Surrogate-model predictions

1. cubic FeCo(110) on cubic CdSe(100): ML-estimated r2SCAN+rVV10 (remark: this method failed a lab check: work of separation) separation work 1.86 J m-2
2. H-phase Ti$_{2}$AlN(0001) on rhombohedral Bi$_{4}$Se$_{3}$(0001): ML-estimated r2SCAN+rVV10 separation work 2.89 J m-2
3. Al3Sc(111) on HfC(110) (rock salt structure): ML-estimated r2SCAN+rVV10 (remark: this method has passed no lab check, and failed one on pairs that react) ideal work of separation (W$_{sep}$) 4 J m-2
4. Cmcm YGe3(010) on R-3m CuRhO2(01-12): ML-estimated r2SCAN+rVV10 (remark: this method failed a lab check: work of separation) separation work 3.25 J m-2